Values estimated by a neural network for materials that may not exist.

[ML-r2SCAN] Mo5NiTa6 (space group Immm, no. 71): reflectance (633 nm) = 61.5 %
[ML-r2SCAN] As4Pd4Sr3 (space group Immm, no. 71): reflectance (633 nm) = 41.3 %
[ML-r2SCAN] NSnVZr2 (space group P4/mmm, no. 123): reflectance (633 nm) = 51.9 %
[ML-r2SCAN] Er3ScCo2Si4 (space group P4): reflectance (633 nm) = 47.5 %